Surrogate-model predictions

Crystal  Functional  Remark  Ideal work of separation [J/m^2]
film of I4/mcm Ir3Si(101) on I4_1/amd NbBO4(110)  surrogate r²SCAN+rVV10  this method failed a lab check: work of separation  1.84